La-site Zr in La2Si2O7 [C2/m, monoclinic] was studied in ML-r2SCAN with HSE06 band edges (remark: further charges may be stable), where its E(0/1+) - E_VBM equals 5.2 eV. S-site F in MgZnSeS [R3m, rhombohedral] was studied in ML-DD-RSH-CAM (remark: further charges may be stable), where its E(0/1+) - E_VBM equals 3.1 eV.